ML-r²SCAN+U predicts that Ba2Pt(SeO3)2Cl2 in Pnnm has a hole mass of 5.4 m_e.
ML-HSE06 hybrid DFT gives BaMg2Al2N4 (100) in P4/m (from the bulk band edges) an ionization potential of 2.96 eV.